# Neural-network predictions

With ML-r²SCAN, we obtain for Rh2Ge/diamond(111) an interface energy of 3.68 J/m².
Calculations on tetragonal As4AuIr7Si8 (I4/mcm) with ML-r²SCAN yield an estimated band gap of 0.00 eV.
With ML-r²SCAN, we obtain for tetragonal Ca2CuGa3Pt4 (P-4m2) a plasma frequency of 4.24 eV.
With ML-HSE06 + spin-orbit coupling, we obtain for the Si1−xGex (x = 0.78125)–Si1−xGex (x = 0.125) heterointerface, strained to Si0.75Ge0.25 (110) (remark: this method failed a lab check) a hole barrier from the first layer into the second of 0.65 eV.
Calculations on amorphous Hf64Si36 oxide with ML-r²SCAN+rVV10 (remark: a learned potential made the glass) yield a Young's modulus of 110 GPa.
Calculations on amorphous Si-Ca-O-N (cation ratio Si:Ca = 94:6, N/(N+O) = 0.29) with ML-r²SCAN+rVV10 (remark: a learned potential made the glass) yield a formation energy of -2.35 eV/atom.
Calculations on tetragonal CuGa4Y5 (P4/mbm) with ML-r²SCAN yield a bulk modulus of 72 GPa.
With ML-r²SCAN, we obtain for amorphous Hf–W (54 at.% Hf and 46 at.% W, 2.188 g/cm3) (remark: a learned potential made the glass) a static dielectric constant of 17.4.
With ML-r²SCAN, we obtain for a neutral B vacancy in (C5H5NBr)(BF4) (C2/c) (B-rich) a defect formation energy of 6.89 eV.
With ML-r²SCAN, we obtain for orthorhombic MgS5SnSr2(010) surface (Cmc2_1) an ionization energy of 5.85 eV.
With ML-HSE06, we obtain for C on O's site in La2WO6 (Pmn21) (remark: further charges may be stable) a transition level above valence band (+1/0) of 3.10 eV.
With ML-G0W0 with spin-orbit coupling, we obtain for monoclinic CdMn4Se5 (C2/m) an estimated band gap of 1.55 eV.